Machine-learning estimates, not calculations

{"compound": "rhombohedral NaRhO2(0001) with a hexagonal HfB2(0001) overlayer", "method": "surrogate r2SCAN+rVV10", "remark": "this method failed a lab check: work of separation", "work of interfacial separation [J/m^2]": 1.34}